tetragonal SiNiGe2BW (001) surface [P-42m] by ML-r2SCAN meta-GGA => WF 4.78 eV
Ta5Nb5Mo2 [C2/m], (31-3) surface by ML-r2SCAN meta-GGA => WF 4.68 eV
AgIn4SnS8 [R3m], (11-20) surface by ML-r2SCAN meta-GGA => WF 5.11 eV
Ta3GaN [Cmcm], (023) surface by ML-r2SCAN meta-GGA => WF 4.14 eV
Sc12Rh6Al [Im-3], (301) surface by ML-r2SCAN meta-GGA => WF 3.44 eV
orthorhombic YZrSi2 (100) surface [Cmcm] by ML-r2SCAN meta-GGA => WF 3.78 eV
SrB2 [P6/mmm], (10-10) surface by ML-r2SCAN meta-GGA => WF 2.24 eV
hexagonal La5Sb3 (10-10) surface [P63/mcm] by ML-r2SCAN+rVV10 => WF 3.40 eV
orthorhombic VCo2Ni3Te8 (010) surface [Fddd] by ML-r2SCAN+rVV10 => WF 4.92 eV
cubic Ni3AuO (111) surface [Pm-3m] by ML-r2SCAN meta-GGA => WF 5.25 eV
cubic Ni2GaSi4 (211) surface [Fd-3m] by ML-r2SCAN meta-GGA => WF 4.75 eV
hexagonal Sc3Pt2Se (10-10) surface [P63/mmc] by ML-r2SCAN meta-GGA => WF 3.71 eV
hexagonal Sc3V2Ge3 (11-22) surface [P63/mcm] by ML-r2SCAN meta-GGA => WF 3.76 eV
ScI [R-3m], (0001) surface by ML-r2SCAN+D4 => WF 3.97 eV
Ta2TiN2 [R-3m], (11-20) surface by ML-r2SCAN meta-GGA => WF 3.75 eV
cubic LaIn3 (221) surface [Pm-3m] by ML-r2SCAN meta-GGA => WF 3.54 eV